Machine-learning estimates, not calculations

compound  theory  remark  work of separation [J/m^2]
Ga(010) on YB2(10−11)  ML-predicted r2SCAN+rVV10  this method has passed no lab check, and failed one on pairs that react  2.42
P6/mmm HfB2(10-11) on Pm-3m YZn(111)  ML-predicted r2SCAN+rVV10  -  3.2
cubic CoSi2(110) on orthorhombic Cr3C2(001)  ML-predicted r2SCAN+rVV10  -  4.19
TiSi2(021) (Cmcm) on rhombohedral NaHoS2(0001)  ML-predicted r2SCAN+rVV10  this method failed a lab check: work of separation  0.37
tetragonal In(001) on rhombohedral Ba3As2O8(01-12)  ML-predicted r2SCAN+rVV10  this method failed a lab check: work of separation  0.56
cubic TaN(100) on tetragonal TaRu(111)  ML-predicted r2SCAN+rVV10  -  3.6
orthorhombic NiGe(001) on monoclinic Nb2Se(001)  ML-predicted r2SCAN+rVV10  -  1.37
hexagonal TaB2(0001) on rhombohedral RbHoSe2(0001)  ML-predicted r2SCAN+rVV10  this method failed a lab check: work of separation  0.48
I4/mmm TiAl3(112) on P42/mmc PtS(112)  ML-predicted r2SCAN+rVV10  this method failed a lab check: work of separation  2.68
tetragonal Mo5Si3(100) on hexagonal Be(10-10)  ML-predicted r2SCAN+rVV10  -  4.05
I4/mcm Hf2Si(211) on R-3m RbLaSe2(10-14)  ML-predicted r2SCAN+rVV10  this method failed a lab check: work of separation  1.06
cubic LuRh2(111) on cubic Fe(111)  ML-predicted r2SCAN+rVV10  -  3.6
tetragonal Pt3Ge(112) on orthorhombic ScGe2(010)  ML-predicted r2SCAN+rVV10  -  3.35
cubic CuS2(100) on cubic Nb3Au(100)  ML-predicted r2SCAN+rVV10  -  3.85
W(100) (Im-3m) on orthorhombic Cu2CdSiSe4(010)  ML-predicted r2SCAN+rVV10  this method failed a lab check: work of separation  2.49
Fm-3m InTe(100) on I41/amd Mo2N(001)  ML-predicted r2SCAN+rVV10  -  1.89
cubic MgO(100) on tetragonal SnF4(001)  ML-predicted r2SCAN+rVV10  -  0.53
C2/c CaGa4O7(100) on Fm-3m Ar(111)  ML-predicted r2SCAN+rVV10  -  0.16
I4/mcm W5Si3(100) on Pmc21 AlGaN2(010) [wurtzite (10-10)]  ML-predicted r2SCAN+rVV10  this method failed a lab check: work of separation  1.91
cubic LuIr2(100) on hexagonal RhTe(10-10)  ML-predicted r2SCAN+rVV10  -  2.16
rhombohedral PtCoO2(0001) on hexagonal Ru7B3(10-10)  ML-predicted r2SCAN+rVV10  -  5.39
tetragonal ZrH2(101) on tetragonal Nb5Si3(101)  ML-predicted r2SCAN+rVV10  -  2.62
cubic CaO(100) on cubic CuCl(100)  ML-predicted r2SCAN+rVV10  -  0.64
tetragonal Sr3SiO5(101) on orthorhombic CaSO4(100)  ML-predicted r2SCAN+rVV10  -  1.08